- HgCd3S4 (P-43m), interstitial Li, in the growth that favours it most: ML-r2SCAN+rVV10 with HSE06 band edges (remark: further charges may be stable) formation energy with Fermi level at valence band top (charge +1) -0.8 eV
- ZnSiP2 (I-42d, no. 122), silicon self-interstitial, in the growth that favours it most: ML-r2SCAN with HSE06 band edges (remark: further charges may be stable) formation energy with Fermi level at valence band top (charge +1) 3.4 eV
- magnesium titanium oxide (Mg6TiO8) (Fm-3m, no. 225), bromine substituting for oxygen, in the growth that favours it most: ML-r2SCAN with HSE06 band edges (remark: further charges may be stable) formation energy with Fermi level at valence band top (charge +1) -1.6 eV
- MgSnAsP (I2_12_12_1, no. 24), nitrogen substituting for tin, in the growth that favours it most: ML-r2SCAN+rVV10 with HSE06 band edges (remark: further charges may be stable) formation energy with Fermi level at valence band top (charge +1) 2.7 eV
- Nd2TeO6 (I41/acd), interstitial Nd, in the growth that favours it most: ML-r2SCAN with HSE06 band edges (remark: further charges may be stable) formation energy with Fermi level at valence band top (charge +1) 2.7 eV
- SrLaAsSe (R3m, no. 160), carbon substituting for arsenic, in the growth that favours it most: ML-r2SCAN+rVV10 with HSE06 band edges (remark: further charges may be stable) formation energy with Fermi level at valence band top (charge +1) 1.9 eV
- chalcopyrite AgGaTe2, fluorine substituting for tellurium, in the growth that favours it most: ML-r2SCAN+rVV10 with HSE06 band edges (remark: further charges may be stable) formation energy with Fermi level at valence band top (charge +1) 1.3 eV
- rubidium sodium indium iodide (Rb2Na3InI6) (C2/m, no. 12), hydrogen interstitial, in the growth that favours it most: ML-r2SCAN+rVV10 with HSE06 band edges (remark: further charges may be stable) formation energy with Fermi level at valence band top (charge +1) 0.9 eV
- LaCuTe2 (P3m1), Mg on La's site, in the growth that favours it most: ML-r2SCAN with HSE06 band edges (remark: further charges may be stable) formation energy with Fermi level at valence band top (charge +1) 1.6 eV
- lithium magnesium tin phosphide (Li2Mg3SnP4) (P-42m, no. 111), tin on the magnesium site, in the growth that favours it most: ML-r2SCAN with HSE06 band edges (remark: further charges may be stable) formation energy with Fermi level at valence band top (charge +1) 0.0 eV
- silver zinc aluminum sulfide (AgZn2AlS4) (I-42m, no. 121), strontium substituting for silver, in the growth that favours it most: ML-r2SCAN with HSE06 band edges (remark: further charges may be stable) formation energy with Fermi level at valence band top (charge +1) 0.4 eV
- HgGeS2 (P-4m2, no. 115), sulfur on the germanium site, in the growth that favours it most: ML-r2SCAN with HSE06 band edges (remark: further charges may be stable) formation energy with Fermi level at valence band top (charge +1) 1.5 eV
- SrCN2 (R-3m, no. 166), sulfur substituting for nitrogen, in the growth that favours it most: ML-r2SCAN with HSE06 band edges (remark: further charges may be stable) formation energy with Fermi level at valence band top (charge +1) 1.4 eV
- MgSe (F-43m), interstitial H, in the growth that favours it most: ML-r2SCAN with HSE06 band edges (remark: further charges may be stable) formation energy with Fermi level at valence band top (charge +1) 0.2 eV
- Sr8La3ScSb4O24 (R-3, no. 148), arsenic substituting for oxygen, in the growth that favours it most: ML-r2SCAN with HSE06 band edges (remark: further charges may be stable) formation energy with Fermi level at valence band top (charge +1) 1.5 eV
- Ba3P2Se8 (P2_1/c, no. 14), iridium substituting for selenium, in the growth that favours it most: ML-r2SCAN+rVV10 with HSE06 band edges (remark: further charges may be stable) formation energy with Fermi level at valence band top (charge +1) 2.9 eV
- Na3AgSe3S (I41/acd), interstitial Na, in the growth that favours it most: ML-r2SCAN with HSE06 band edges (remark: further charges may be stable) formation energy with Fermi level at valence band top (charge +1) 0.0 eV
- strontium copper zinc oxide (Sr9Cu2Zn4O14) (C2/m, no. 12), iron substituting for zinc, in the growth that favours it most: ML-r2SCAN with HSE06 band edges (remark: further charges may be stable) formation energy with Fermi level at valence band top (charge +1) -1.5 eV
- La2SiO5 (C2/c), Zr on La's site, in the growth that favours it most: ML-r2SCAN with HSE06 band edges (remark: further charges may be stable) formation energy with Fermi level at valence band top (charge +1) -3.5 eV
- Li4CdGe2S7 (Cc, no. 9), sulfur vacancy, in the growth that favours it most: ML-r2SCAN+rVV10 with HSE06 band edges (remark: further charges may be stable) formation energy with Fermi level at valence band top (charge +1) 0.4 eV
- orthorhombic Zr2WO4(PO4)2, nitrogen substituting for oxygen, in the growth that favours it most: ML-r2SCAN with HSE06 band edges (remark: further charges may be stable) formation energy with Fermi level at valence band top (charge +1) 2.6 eV
- CoGeTe (Pbca), interstitial H, in the growth that favours it most: ML-r2SCAN with HSE06 band edges (remark: further charges may be stable) formation energy with Fermi level at valence band top (charge +1) 1.0 eV
- strontium magnesium fluoride (SrMgF4) (Cmc2_1, no. 36), hydrogen interstitial, in the growth that favours it most: ML-r2SCAN with HSE06 band edges (remark: further charges may be stable) formation energy with Fermi level at valence band top (charge +1) -3.6 eV
- SbAs3Se6 (P2_1/m, no. 11), hydrogen interstitial, in the growth that favours it most: ML-r2SCAN+rVV10 with HSE06 band edges (remark: further charges may be stable) formation energy with Fermi level at valence band top (charge +1) 0.7 eV